Estimates for ideal, clean interfaces

Compound & Theory & Work of separation [J/m2] \\
\hline
BaWO4 (112) (I4_1/a)/BaO2 (001) (I4/mmm) interface & ML-r²SCAN+rVV10 & 0.53 \\